Predictions of a model fitted to DFT for materials that may not exist

BiCd₂O₂(AsO₄) [#36] by ML-HSE06 -> high-frequency dielectric constant ε∞ 3.91
In₀.₈₇₅Al₀.₁₂₅As/AlAs₀.₃₁₂₅P₀.₆₈₇₅ heterostructure, strained to InAs (001) by ML-HSE06+SOC (remark: this method failed a lab check) -> valence band lineup (In₀.₈₇₅Al₀.₁₂₅As measured from AlAs₀.₃₁₂₅P₀.₆₈₇₅) 0.23 eV
Ba2Cu2US5 [C2/m], (20-1) surface by ML-r²SCAN -> E_vac − E_VBM 4.36 eV
SrLa₂Au₆(101̄2) surface [#191] by ML-r²SCAN -> E_vac − EF 3.20 eV
PbZrO3/KNb0.5Sb0.5O3 on LaSc0.5In0.5O3(001) by an ML model of a dielectric-dependent hybrid+SOC (remark: this method failed a lab check) -> valence band lineup (PbZrO₃ measured from KNb₀.₅Sb₀.₅O₃) 1.01 eV
V₄W₂Ga₃C₃ [#15] by ML-r²SCAN -> G 125 GPa
amorphous Si88B12 oxynitride with 39% N by ML-r²SCAN (remark: a learned potential made the glass) -> total dielectric constant (electronic + ionic) 5.27
TmVO₄(010) surface [#15] by ML-r²SCAN (remark: 4f levels left out) -> E_vac − E_VBM 7.95 eV
Tl(0001) on Sc2Si2O7(111) (thortveitite structure) by ML-r2SCAN+rVV10 (remark: this method failed a lab check) -> ideal work of separation 0.40 J/m²
Mg(0001) on NaTaO3(120) (orthorhombic perovskite structure) by ML-r2SCAN+rVV10 with HSE06 band edges -> Schottky barrier to the conduction band -0.29 eV
KInP₂O₇(110) surface [#14], from the bulk band edges by ML-HSE06 -> E_vac − E_VBM 8.03 eV
Sr4Bi2N [I4/mmm] by ML-r2SCAN+rVV10 -> G 21.1 GPa